Surrogate-model predictions

ML-estimated r2SCAN+rVV10 predicts that a film of Bi (0001) (R-3m) on KO (110) (Cmce) (remark: this method failed a lab check: work of separation) has a work of separation of 0.37 J m-2.